{"compound": "half-Heusler ZrRuTe", "method": "ML-r2SCAN", "predicted rate of change of the minimum vertical gap with the natural logarithm of volume [eV]": -6.61}